Neither calculated nor measured, every value below is a machine-learned model's estimate of what the named method would find. Some random noise has been added.

The estimated HSE06 pair binding energy for an adsorbed N atom next to an extra Cl atom on the monolayer in monolayer MoTe2 (remark: all defects neutral) is 0.0 eV.
If you need the pair dissociation energy (energy needed to split the neutral pair into isolated neutral defects) for a complex of a single B interstitial and Pt substituting for Al at nearest-neighbour separation in AlN, estimated HSE06 gives 4.2 eV.
Within estimated HSE06, the pair binding energy (energy of the isolated neutral defects minus that of the neutral pair) for the As-on-Mo substitution as a nearest neighbour of the W adatom in monolayer MoTe2 comes to 3.1 eV.
With the estimated HSE06 functional, the pairwise binding energy for one O atom in an interstitial position and an extra O atom between lattice sites in adjacent positions in the CeO2 (Fm-3m) lattice (remark: all defects neutral) works out to -0.5 eV.
For the Fe_i defect immediately neighbouring substitutional Ge on the Ga site in InGaAs2 (P-4m2), estimated HSE06 gives the binding energy (neutral pair relative to its separate neutral parts, positive if bound) as about 0.3 eV.
Next is the nearest-neighbour configuration of C on the Zn sublattice and As at a site normally held by Te in zinc-blende ZnTe, where estimated HSE06 puts the binding energy (neutral pair relative to its separate neutral parts, positive if bound) at about 2.12 eV.
